Surrogate-model predictions

CuCl(111)A with a CaF2(111) overlayer by ML-predicted r2SCAN+rVV10 -> W_sep 0.3 J m⁻²
Sc3InN(110) with a RuO2(100) overlayer by ML-predicted r2SCAN+rVV10 -> W_sep 4.5 J m⁻²